calcium titanium oxide Ca2TiO4 (Fddd, no. 70) | ML-r²SCAN | highest infrared-active longitudinal optical mode frequency 841 1/cm
Mn2P2O7 (P2_1/c, no. 14) | ML-r²SCAN+U and HSE06 | highest infrared-active longitudinal optical mode frequency 1244 1/cm
Si2Te2O5F6 (P-1, no. 2) | ML-r²SCAN | highest infrared-active longitudinal optical mode frequency 1048 1/cm
Ti3MoN5 (I-4) | ML-r²SCAN | highest infrared-active longitudinal optical mode frequency 724 1/cm